the interface between Ni(111) and Ga-terminated Ti2GaC(0001) (211 MAX structure) was studied in ML-r2SCAN+rVV10 (remark: this method failed a lab check), where its work of adhesion (capped at twice the metal surface energy) equals 3.96 J/m2.
Within ML-r2SCAN+rVV10, the interface between Al(111) and PtSi(111) (MnP structure) (remark: this method failed a lab check) is found to have a work of adhesion (capped at twice the metal surface energy) of 2.00 J/m2.
Within ML-r2SCAN+rVV10, In(101) on LaInO3(001) (orthorhombic perovskite structure) (remark: this method failed a lab check) is found to have a work of adhesion (capped at twice the metal surface energy) of 0.92 J/m2.
the interface between Au(111) and W-terminated W2B(001) (CuAl2 structure) was studied in ML-r2SCAN+rVV10 (remark: this method failed a lab check), where its work of adhesion (capped at twice the metal surface energy) equals 2.46 J/m2.
the interface between Zn(0001) and B-terminated MgB2(10−14) (aluminium diboride structure) was studied in ML-r2SCAN+rVV10 (remark: this method failed a lab check), where its work of adhesion (capped at twice the metal surface energy) equals 1.14 J/m2.
Within ML-r2SCAN+rVV10, CoAl(110) on B-ended Ta2B(001) (CuAl2 structure) (remark: this method failed a lab check) is found to have a work of adhesion (capped at twice the metal surface energy) of 4.37 J/m2.
Within ML-r2SCAN+rVV10, the interface between Pb(111) and LaAlO3(10−14) (rhombohedral perovskite structure) (remark: this method failed a lab check) is found to have a work of adhesion (capped at twice the metal surface energy) of 0.52 J/m2.
Within ML-r2SCAN+rVV10, the interface between Al3Sc(111) and S-terminated Ti2SC(0001) (211 MAX structure) (remark: this method failed a lab check) is found to have a work of adhesion (capped at twice the metal surface energy) of 1.90 J/m2.